Task: estimate the ML-r2SCAN meta-GGA result for LaHfTaAs3 (P21/m, No. 11).
Answer: rms Fermi velocity 3.40 ×10⁵ m/s

Task: estimate the ML-r2SCAN meta-GGA result for Y5Al3 (P63/mcm, No. 193).
Answer: rms Fermi velocity 1.72 ×10⁵ m/s

Q: What does ML-r²SCAN+rVV10 give for In2SnSb (P4/mbm, No. 127)?
A: The rms Fermi velocity is 10.3 ×10⁵ m/s.

Task: estimate the ML-r2SCAN meta-GGA result for La3Mg2Ir4 (C2/m, No. 12).
Answer: rms Fermi velocity 3.90 ×10⁵ m/s

Q: What does ML-r²SCAN+rVV10 give for Nb4CuGeBiS12 (Fm-3, No. 202)?
A: The rms Fermi velocity is 2.33 ×10⁵ m/s.

Task: estimate the ML-r2SCAN meta-GGA result for Mg3Au4 (I4/mmm, No. 139).
Answer: rms Fermi velocity 11.1 ×10⁵ m/s

Task: estimate the ML-r2SCAN meta-GGA result for V8Zn7Ga2Fe19 (Cmc21).
Answer: rms Fermi velocity 1.84 ×10⁵ m/s

Q: What does ML-r2SCAN meta-GGA give for Nb2TiInB (P4/mmm, No. 123)?
A: The rms Fermi velocity is 2.53 ×10⁵ m/s.

Q: What does ML-r2SCAN meta-GGA give for Sr2Ti12In7 (P-3, No. 147)?
A: The rms Fermi velocity is 1.72 ×10⁵ m/s.

Q: What does ML-r2SCAN meta-GGA give for La2Co4PtP3 (P-4m2, No. 115)?
A: The rms Fermi velocity is 2.55 ×10⁵ m/s.

Task: estimate the ML-r2SCAN meta-GGA result for CuNiSc4S8 (F-43m, No. 216).
Answer: rms Fermi velocity 2.25 ×10⁵ m/s

Task: estimate the ML-r2SCAN meta-GGA result for NdRu2Si2 (I4/mmm).
Answer: rms Fermi velocity 5.84 ×10⁵ m/s